Mg4Al6Te13 (P-3m1) by ML-hybrid DFT (HSE06) => predicted band gap Eg 1.42 eV
orthorhombic PbPt5Ta2 (#65) by ML-DFT (r2SCAN) => K0 133 GPa
monoclinic Ca5N3(100) slab (#12) by ML-DFT (r2SCAN) => r2SCAN-calculated hydrogen adsorption energy ΔE_H -1.37 eV
tetragonal AlNbO4(101) slab (#141), from the bulk band edges by ML-hybrid DFT (HSE06) => ionization energy 7.91 eV
triclinic C5H9N2NaO6 (#2) by ML-DFT (r2SCAN) => mean κ_lat at 300 K with no phonon–isotope scattering (r2SCAN phonon BTE) 1.37 W m-1 K-1
2L-ThTeS by ML-r²SCAN+rVV10 (remark: this method failed a lab check) => W_sep 0.308 J m⁻²
orthorhombic BaB2Se4 (#66), native Se interstitial, optimal growth conditions for forming the defect by ML-r²SCAN with HSE06 band edges (remark: further charges may be stable) => formation energy ΔEf with the Fermi level at the center of the bandgap 0.81 eV
R-3m Pt3Te4(0001) on R-3m B6P(10-11) by ML-r²SCAN+rVV10 with HSE06 band edges (remark: this method failed a lab check) => n-type barrier height 1.41 eV
tetragonal ordered Mg0.25Cd0.25Zn0.5Te (#121), Te vacancy hopping, ion charge: -2, path: the easiest by ML-HSE06 on a learned potential's paths => migration barrier 1.35 eV
tetragonal GaV2Ti(103) slab (#131) by ML-DFT (r2SCAN) => work function Φ 3.97 eV
Ru(0001)–monolayer PtS2 interface by ML-r²SCAN+rVV10 with HSE06 band edges (remark: this method failed a lab check) => n-type barrier height 1.26 eV
PbSnO3/KNbO3 on Ba0.5Sr0.5HfO3(001) by an ML model of a dielectric-dependent hybrid+SOC (remark: this method failed a lab check) => CBM of the second layer relative to the first layer -0.51 eV
Ta3Sc on amorphous HfO2 by ML-DFT (r2SCAN) (remark: a learned potential made the glass; this method failed a lab check) => eWF 3.48 eV
triclinic (WH4)2Fe(H2P2O7)2·2H2O (#2) by ML-r²SCAN+U+rVV10 => conduction-band effective mass 20.3 m₀
triclinic La2CoH19C10N18 (#2) by ML-r²SCAN+rVV10 => hole mass 11.2 m₀
orthorhombic Ba3Sb2O (#55), substitutional N on the O site by ML-r²SCAN+rVV10 with HSE06 band edges (remark: further charges may be stable) => ε(0/-1) − Ev 0.40 eV